Machine-learning estimates, not calculations

According to ML-predicted r²SCAN+rVV10, tetragonal Sn(100) deposited on tetragonal InGaP$_2$(001) [zincblende (100)] (remark: this method failed a lab check: work of separation) has a W$_{sep}$ of 0.82 J/m^2.
According to ML-predicted r²SCAN+rVV10, hexagonal V$_2$AlC(10$\bar{1}$0) deposited on orthorhombic BiF$_3$(010) (remark: this method failed a lab check: work of separation) has a W$_{sep}$ of 0.81 J/m^2.
At the ML-predicted r²SCAN+rVV10 level, Ag(111) on RhSi(001) (FeSi structure) (remark: this method has passed no lab check, and failed one on pairs that react) shows a W$_{sep}$ of 2.12 J/m^2.
At the ML-predicted r²SCAN+rVV10 level, Mg(0001) on CaMoO4(112) (scheelite structure) (remark: this method failed a lab check: a work of adhesion's change between two substrates) shows a W$_{sep}$ of 0.79 J/m^2.
At the ML-predicted r²SCAN+rVV10 level, tetragonal PdHg(101) deposited on monoclinic Co$_2$Al$_9$(001) shows a W$_{sep}$ of 2.78 J/m^2.
At the ML-predicted r²SCAN+rVV10 level, tetragonal CuAu(001) deposited on cubic Co$_2$MnSi(110) shows a W$_{sep}$ of 3.43 J/m^2.
According to ML-predicted r²SCAN+rVV10, cubic HfRu(110) deposited on tetragonal WSi$_2$(110) has a W$_{sep}$ of 4.36 J/m^2.
According to ML-predicted r²SCAN+rVV10, hexagonal Ti$_2$GaN(0001) deposited on SiC(111)B (F$\bar{4}$3m) (remark: this method failed a lab check: work of separation) has a W$_{sep}$ of 6.27 J/m^2.